Values estimated by a neural network for possibly hypothetical materials (not calculations):

We ran ML-r²SCAN on Fe2Ni4H (Cmmm) and found that its shear modulus G is 89 GPa.

When Ag2ZnF4 (C2/m, monoclinic) is calculated with ML-r²SCAN, the hole eff. mass is 5 m_e.